Surrogate-model predictions

ML-predicted HSE06 hybrid DFT predicts that Be on Hf's site next to Ti on Hf's site in HfO2 (space group Pca21) has an association energy (energy cost of separating the pair) for Be$_{Hf}$ (q = +1) + Ti$_{Hf}$ (q = 0) → (Be$_{Hf}$-Ti$_{Hf}$) (q = +1) of 0.49 eV.